Approximate values from a learned model

ML-HSE06 gives HfSe2O6 in C2/m an electronic dielectric constant of 3.34.
ML-r2SCAN predicts that CsRb2PtO4 in Immm has an electronic dielectric constant of 3.98.